Values estimated by a neural network for real and hypothetical materials:

Crystal	Symmetry	System	Functional	Remark	Result
Mg₃Ni₂Si₄ (101̄)	C2/m	-	ML-r²SCAN	-	specific surface energy 1.03 J m⁻²
glassy Co-Fe-Ga-Si (33 at.% Fe, 20 at.% Ga and 6 at.% Si, balance Co)	-	-	ML-r²SCAN	a learned potential made the glass; the modulus is about 15% above a fully relaxed glass's	elastic modulus (E) 142 GPa
OPdZnAl	F4̄3m	-	ML-r²SCAN	-	bulk modulus 151 GPa
KC2HO2N10·H2O	P21/c	(110) surface	ML-r²SCAN	-	ionization potential (IP) 6.31 eV
Sr₃Fe₂Se₅	C2/m	point defect V_Se⁰, in the selenium-rich limit	ML-r2SCAN+rVV10	-	energy of formation 3.61 eV
LaRhO₃ (110)/BP (110)	-	-	ML-r2SCAN+rVV10 with HSE06 band edges	-	valence-band offset (LaRhO₃ minus BP) -0.60 eV
CaZr₂₀Ta₆N₂₇	C2/m	-	ML-r²SCAN	-	ΔE_f -1.75 eV per atom
Ag₂GeSiSe₄	R3m	-	ML-r²SCAN	-	effective mass of holes 0.59 m₀
SrS (100)/AcOCl (001)	-	-	ML-r2SCAN+rVV10 with HSE06 band edges	-	valence-band offset (SrS minus AcOCl) 1.95 eV
Au3Cu on AlGaN2(10-10)	-	-	ML-r2SCAN with HSE06 band edges	this method failed a lab check	n-SBH 2.16 eV
ScBiSe₃	R3m	point defect V_Sc⁰, in the scandium-rich limit	ML-r2SCAN+rVV10	-	energy of formation 7.09 eV
CrAsAl (001)	Cmcm	-	ML-PBEsol	-	specific surface energy 1.29 J m⁻²
TaON	P2₁/c	calculated at 300 K	ML-r²SCAN	-	κ_lat without phonon-isotope scattering 24.0 W m⁻¹ K⁻¹
Cs₂PtTe₂	P2/c	-	ML-r2SCAN+rVV10	-	average electron effective mass 0.85 m₀
CdNiP₄O₁₂ (111̄)	C2/c	-	ML-r2SCAN+U	-	specific surface energy 0.74 J m⁻²
ML PdSe₂/RuAl (110)	-	-	ML-r2SCAN+rVV10 with HSE06 band edges	this method failed a lab check	n-SBH 1.00 eV